Surrogate-model predictions

CoPt (100) deposited on GaSe (0001) [P63/mmc] / ML-predicted r²SCAN+rVV10 (remark: this method failed a lab check: work of separation) / ideal work of separation: 0.93 J m-2